Estimates for ideal, clean interfaces

Fm-3m K2Te(110) on I-42d MgGeAs2(110) was studied in estimated r2SCAN+rVV10, where its work of interfacial separation equals 0.5 J m-2.
Within estimated r2SCAN+rVV10, cubic CoSi2(110)/C49 ZrSi2(021) is found to have a work of interfacial separation of 2.9 J m-2.
Within estimated r2SCAN+rVV10, trigonal Ti6O(0001)/hexagonal LaSeF(0001) (remark: this method failed a lab check: work of separation) is found to have a work of interfacial separation of 1.5 J m-2.
orthorhombic YGe(001)/orthorhombic ZrSi(010) was studied in estimated r2SCAN+rVV10, where its work of interfacial separation equals 1.9 J m-2.